Machine-learning estimates.

[ML-r²SCAN+rVV10] monolayer BiOBr on In(101): rigid work of separation = 0.31 J m-2
[ML-r²SCAN+rVV10] monolayer HfS2/Rh(111): rigid work of separation = 1.64 J m-2
[ML-r²SCAN+rVV10] monolayer MoS2/As(0001): rigid work of separation = 0.28 J m-2
[ML-r²SCAN+rVV10] monolayer GaS/IrTe2: rigid work of separation = 0.24 J m-2